By comparison, the ML-estimated elastic constant C11 of Al1.9Pt2.1 is 300 GPa.

This thesis concerns Pd2.9092Ni0.04Al0.9088Co0.142, which has an ML-estimated elastic constant C11 of 183 GPa.

In KBr0.3Cl0.7 the ML-estimated second-order elastic constant C11 is 39.2 GPa at room temperature.

In contrast, MgSi2Se5 has an ML-estimated C11 of 47 gigapascals.